Estimates for ideal, clean interfaces

Crystal & Theory & Remark & Work of separation [J/m²] \\
\hline
Pnnm PtGe2(110) on Pnma GeS(001) & ML-predicted r2SCAN+rVV10 & this method failed a lab check: work of separation & 0.49 \\